Estimates, from a fitted model

# ML-estimated average atomic volume [Å³]; ML-estimated room-temperature thermal conductivity [W m⁻¹ K⁻¹]; ML-estimated linear coefficient of thermal expansion [10⁻⁶ K⁻¹]; ML-estimated rigidity modulus [GPa]
Bi0.96Dy0.04VO4: 13.77, 1.81, 9, 36
KZrV2H4O9: 12.46, 1.85, 15, 23
Ba3NbAs3O: 30.1, 1.18, 15, 21
Cs3ScGe2O7: 18.32, 1.31, 14, 29
Mg3Rh3Ge8: 17.44, 8.3, 13, 43
CaPtSiH: 15.95, 17.0, 14, 45
K2VO2H3: 14.18, 2.21, 23, 15
CsLuTe2O8: 15.47, 2.47, 11, 36
CrBP2HSrO9: 11.10, 2.08, 11, 45
K2GaBr5: 33.0, 0.60, 35, 6.1
Cs2GeTeO6: 17.98, 1.83, 19, 23
Si6PtH16N4Cl4: 13.97, 2.35, 26, 7.5
HgMo6I13: 34.8, 0.81, 25, 7.8
Na2Mo3ZnO11: 14.36, 1.80, 16, 23
LiH7C5SeClO2: 11.32, 1.49, 28, 6.9
Rb2Eu4Na2Nb2O13: 15.12, 2.70, 11, 46
Cs3CoF5: 22.1, 0.91, 26, 12
SiAsRh: 15.49, 10.6, 9, 90
Tm0.2Lu0.8In3: 23.7, 44.7, 19, 25
Cs5Si8PH6O32 (#63): 15.71, 1.40, 24, 14
Er(SO3)F: 14.52, 2.36, 14, 25
K2Al2As3 (P21/c): 26.7, 2.14, 21, 16
NaSrInF6: 15.00, 2.22, 19, 21
K3BrO: 28.0, 1.40, 28, 13